ML-HSE06 + spin-orbit coupling gives the Ga0.75Al0.25As–Al0.5Ga0.5P0.625Sb0.375 heterointerface (substrate: GaAs(001)) (remark: this method failed a lab check) a valence-band edge of Al0.25Ga0.75As above that of Al0.5Ga0.5P0.625Sb0.375 of -0.24 eV.